Estimates, from a fitted model

Importantly, the ML-estimated rigidity modulus of CdCuInS$_3$ is 22.1 GPa.

Ba0.42Ni4Bi0.88Ge11.12 features an ML-estimated isotropic shear modulus of 44.7 GPa.